Values estimated by a neural network for known or invented materials (not calculations):

ML-r2SCAN meta-GGA gives Ag4Y2Sr (I4/mmm) an ε2^inter(1.5 eV) of 15.

ML-r2SCAN meta-GGA gives Sc4CaO6 (Cmcm) an ε2^inter(1.5 eV) of 4.8.

ML-r2SCAN meta-GGA predicts that Al8Ti3Y3 (C2/m) has an ε2^inter(1.5 eV) of 26.

ML-r2SCAN meta-GGA gives IrW5 (Cmmm) an ε2^inter(1.5 eV) of 35.

ML-r2SCAN meta-GGA predicts that ZnCuZr2 (Fm-3m) has an ε2^inter(1.5 eV) of 22.

ML-r2SCAN meta-GGA predicts that Mo4Ga3VNb (R-3) has an ε2^inter(1.5 eV) of 35.

ML-r2SCAN meta-GGA gives GaInHf (Cmcm) an ε2^inter(1.5 eV) of 27.

ML-r2SCAN+rVV10 gives In4S3 (R-3m) an ε2^inter(1.5 eV) of 10.

ML-r2SCAN meta-GGA gives MnTi6As (Pm-3) an ε2^inter(1.5 eV) of 35.

ML-r2SCAN meta-GGA gives Au2MgSc2 (P63/mmc) an ε2^inter(1.5 eV) of 19.

ML-r2SCAN meta-GGA gives Al4AuNiSr2 (Amm2) an ε2^inter(1.5 eV) of 14.

ML-r2SCAN+rVV10 predicts that SnIn2CdAg2 (I-4m2) has an ε2^inter(1.5 eV) of 33.

ML-r2SCAN meta-GGA gives Au5IrSc6 (Cmmm) an ε2^inter(1.5 eV) of 7.

ML-r2SCAN meta-GGA gives SnAlPd4Pt2 (R-3m) an ε2^inter(1.5 eV) of 26.

ML-r2SCAN meta-GGA gives ordered Si0.5Ge0.5Pd2Rh6 (P3121) an ε2^inter(1.5 eV) of 44.

ML-r2SCAN meta-GGA gives Au2Sc (Pnma) an ε2^inter(1.5 eV) of 20.

ML-r2SCAN meta-GGA gives Ba7Al5Sn14Au14 (C2/m) an ε2^inter(1.5 eV) of 24.

ML-r2SCAN+rVV10 predicts that Pt3La8AsTe4 (R-3m) has an ε2^inter(1.5 eV) of 4.0.

ML-r2SCAN meta-GGA gives Ta2RhV (Ama2) an ε2^inter(1.5 eV) of 50.

ML-r2SCAN+rVV10 predicts that AgPtSe2 (C2/m) has an ε2^inter(1.5 eV) of 19.

ML-r2SCAN meta-GGA predicts that YHfSi (Fmmm) has an ε2^inter(1.5 eV) of 20.

ML-r2SCAN meta-GGA predicts that Mg3Ir3Pd2B (P-62m) has an ε2^inter(1.5 eV) of 20.

ML-r2SCAN meta-GGA predicts that Zn2MnGe (P4/mmm) has an ε2^inter(1.5 eV) of 31.

ML-r2SCAN meta-GGA gives Be2Pd (Pnma) an ε2^inter(1.5 eV) of 19.